crystal, method, remark, mean coordination
"Co-Zr-Nb glass (19 at.% Zr and 7 at.% Nb, balance Co)", ML-r²SCAN, a learned potential made the glass, 12.4